CaTe(100)/YBO₃(100) heterojunction
functional: ML-r2SCAN+rVV10 with HSE06 band edges
conduction-band offset (film minus the substrate): -1.7 eV

Pm-3m SrZrO3(110) on Pbcn MgTe2O5(110)
functional: ML-r2SCAN+rVV10 with HSE06 band edges
conduction-band offset (film minus the substrate): 0.3 eV

SiC(100) [F4̄3m]/GeAsSe(001) heterojunction
functional: ML-r2SCAN+rVV10 with HSE06 band edges
conduction-band offset (film minus the substrate): -0.5 eV

Pb₂ZrTiO₆(110) [perovskite (100)]/TiS₃(001) heterojunction
functional: ML-r2SCAN+rVV10 with HSE06 band edges
conduction-band offset (film minus the substrate): 2.6 eV

Te₂SO₇(010)/MoSe₂(0001) heterojunction
functional: ML-r2SCAN+rVV10 with HSE06 band edges
conduction-band offset (film minus the substrate): -0.7 eV

MgS(100)/InGaAs₂(100) [zincblende (110)] heterojunction
functional: ML-r2SCAN+rVV10 with HSE06 band edges
conduction-band offset (film minus the substrate): 1.7 eV

F-43m CdS(110) on Fm-3m CaO(100)
functional: ML-r2SCAN+rVV10 with HSE06 band edges
conduction-band offset (film minus the substrate): -2.8 eV

Fm-3m YN(100) on Pa-3 MgSe2(100)
functional: ML-r2SCAN+rVV10 with HSE06 band edges
conduction-band offset (film minus the substrate): -0.6 eV

Fm-3m SrTe(100) on I-42d CuGaS2(110)
functional: ML-r2SCAN+rVV10 with HSE06 band edges
conduction-band offset (film minus the substrate): 0.1 eV

CuRhO₂(011̄2)/LaOBr(001) heterojunction
functional: ML-r2SCAN+rVV10 with HSE06 band edges
conduction-band offset (film minus the substrate): -0.7 eV

CaPtF₆(011̄2)/rhombohedral GeTe(112̄0) heterojunction
functional: ML-r2SCAN+rVV10 with HSE06 band edges
conduction-band offset (film minus the substrate): 0.0 eV

Fddd Sc2S3(001) on Fd-3m Ge(110)
functional: ML-r2SCAN+rVV10 with HSE06 band edges
conduction-band offset (film minus the substrate): -0.4 eV

AgInO₂(011̄2)/orthorhombic SrZrO₃(010) heterojunction, lattice match 2
functional: ML-r2SCAN+rVV10 with HSE06 band edges
conduction-band offset (film minus the substrate): -2.7 eV

CaF₂(110)/hexagonal MoTe₂(0001) heterojunction, lattice match 2
functional: ML-r2SCAN+rVV10 with HSE06 band edges
conduction-band offset (film minus the substrate): 4.6 eV

BaO₂(001)/NaNO₃(101̄4) heterojunction
functional: ML-r2SCAN+rVV10 with HSE06 band edges
conduction-band offset (film minus the substrate): 1.1 eV

cubic CuI(110)/trigonal Si₃N₄(101̄0) heterojunction
functional: ML-r2SCAN+rVV10 with HSE06 band edges
conduction-band offset (film minus the substrate): -2.3 eV

NaBr(100)/AlGaAs₂(001) [zincblende (100)] heterojunction
functional: ML-r2SCAN+rVV10 with HSE06 band edges
conduction-band offset (film minus the substrate): 0.9 eV

B₆O(011̄2)/Bi₂Te₃(0001) heterojunction
functional: ML-r2SCAN+rVV10 with HSE06 band edges
conduction-band offset (film minus the substrate): 2.1 eV

Pm-3m KTaO3(110) on R-3m CdCN2(01-12)
functional: ML-r2SCAN+rVV10 with HSE06 band edges
conduction-band offset (film minus the substrate): -1.7 eV

P-3m1 La2O2Se(0001) on C2/m NiPS3(001)
functional: ML-r2SCAN+rVV10 with HSE06 band edges
conduction-band offset (film minus the substrate): 2.2 eV

rhombohedral MoS₂(0001)/BeSiN₂(100) heterojunction
functional: ML-r2SCAN+rVV10 with HSE06 band edges
conduction-band offset (film minus the substrate): -3.9 eV

Li₂AgSb(110)/MgAl₂O₄(110) heterojunction
functional: ML-r2SCAN+rVV10 with HSE06 band edges
conduction-band offset (film minus the substrate): -1.6 eV

PbS(100)/Ca₂ZnN₂(001) heterojunction
functional: ML-r2SCAN+rVV10 with HSE06 band edges
conduction-band offset (film minus the substrate): -1.2 eV

YPO₄(100)/Si₂N₂O(110) heterojunction
functional: ML-r2SCAN+rVV10 with HSE06 band edges
conduction-band offset (film minus the substrate): -0.4 eV

Cu₂ZnGeS₄(001)/BaTe₃(001) heterojunction
functional: ML-r2SCAN+rVV10 with HSE06 band edges
conduction-band offset (film minus the substrate): 1.1 eV

HfO₂(010) [Pbca]/Sb₂Se₃(100) heterojunction
functional: ML-r2SCAN+rVV10 with HSE06 band edges
conduction-band offset (film minus the substrate): 1.8 eV

MgNb₂O₆(100)/KF(100) heterojunction
functional: ML-r2SCAN+rVV10 with HSE06 band edges
conduction-band offset (film minus the substrate): -1.1 eV

cubic HfO₂(111)/Pr₂O₂Te(101) heterojunction
functional: ML-r2SCAN+rVV10 with HSE06 band edges
remark: 4f levels left out
conduction-band offset (film minus the substrate): -1.2 eV

PtAs₂(100)/Ba₂ZrO₄(001) heterojunction
functional: ML-r2SCAN+rVV10 with HSE06 band edges
conduction-band offset (film minus the substrate): -1.5 eV

RbIO₃(112̄0)/GaAs(111)A heterojunction, lattice match 2
functional: ML-r2SCAN+rVV10 with HSE06 band edges
conduction-band offset (film minus the substrate): -0.6 eV

YSF(101̄0)/hexagonal BN(0001) heterojunction
functional: ML-r2SCAN+rVV10 with HSE06 band edges
conduction-band offset (film minus the substrate): -2.3 eV

Na₃As(0001)/SnO₂(100) heterojunction
functional: ML-r2SCAN+rVV10 with HSE06 band edges
conduction-band offset (film minus the substrate): 1.1 eV